# Output of a DFT surrogate for materials that may not exist (not calculations)

Within ML-r²SCAN+rVV10, R-3m Ti5Al2C3(0001) on P-4m2 Si3Ge(110) [diamond structure (100)], fit 2 (remark: this method failed a lab check) is found to have a work of separation W_sep of 3.82 J/m^2. P-3m1 CaCd2P2(0001) on Pm-3m Mg3NF3(100) was studied in ML-r²SCAN+rVV10 (remark: this method failed a lab check), where its work of separation W_sep equals 0.81 J/m^2. I4₁/amd TaBO₄(100) on R32 Ni₃Se₂(01-12) was studied in ML-r²SCAN+rVV10 (remark: this method failed a lab check), where its work of separation W_sep equals 0.69 J/m^2. P6₃/mmc LiNbO₂(0001) on Fm-3m CeO₂(110) was studied in ML-r²SCAN+rVV10 (remark: this method failed a lab check), where its work of separation W_sep equals 1.72 J/m^2.